ML-r2SCAN predicts that La<sub>2</sub>Au<sub>5</sub>Zn<sub>5</sub> [Pmmm] has an ε<sub>2</sub>^inter(3 eV) of 7.58. ML-r2SCAN predicts that IPd4Se8 [C2/m] has an ε<sub>2</sub>^inter(3 eV) of 10.5. ML-r2SCAN+rVV10 gives La<sub>5</sub>SbS<sub>4</sub> [I4/mmm] an ε<sub>2</sub>^inter(3 eV) of 4.17. ML-r2SCAN gives ZrTiNb<sub>3</sub> [Cmcm] an ε<sub>2</sub>^inter(3 eV) of 17.5. ML-r2SCAN predicts that HfRuMg5 [P4/mmm] has an ε<sub>2</sub>^inter(3 eV) of 11.7. ML-r2SCAN gives LaAgZnGe<sub>2</sub> [I4/mmm] an ε<sub>2</sub>^inter(3 eV) of 16.1. ML-r2SCAN predicts that Sr<sub>2</sub>Ca<sub>2</sub>Ga<sub>4</sub>Ni<sub>13</sub>Sn<sub>8</sub> [I4/m] has an ε<sub>2</sub>^inter(3 eV) of 10.6. ML-r2SCAN gives AlCu3Mo2Ir6 [P2] an ε<sub>2</sub>^inter(3 eV) of 23.8. ML-r2SCAN gives CaMgAg<sub>2</sub>Ga<sub>2</sub> [P-3m1] an ε<sub>2</sub>^inter(3 eV) of 10.9. ML-r2SCAN predicts that Ba2Si2BiBIr2Pt [R-3m] has an ε<sub>2</sub>^inter(3 eV) of 10.8. ML-r2SCAN gives Mg<sub>2</sub>AgIn<sub>2</sub> [Amm2] an ε<sub>2</sub>^inter(3 eV) of 6.60. ML-r2SCAN predicts that Y2ZrRhS2Zn3 [Amm2] has an ε<sub>2</sub>^inter(3 eV) of 10.9. ML-r2SCAN predicts that Zr<sub>3</sub>Ru<sub>2</sub>Rh<sub>3</sub> [P6<sub>3</sub>/mcm] has an ε<sub>2</sub>^inter(3 eV) of 22.4. ML-r2SCAN gives Y6HfNiAs4 [C2/m] an ε<sub>2</sub>^inter(3 eV) of 9.7. ML-r2SCAN predicts that Nb3Al2Fe16Cu3 [Pmmm] has an ε<sub>2</sub>^inter(3 eV) of 17.1. ML-r2SCAN+rVV10 gives La2V2Co4SbTe15 [P-3m1] an ε<sub>2</sub>^inter(3 eV) of 13.3.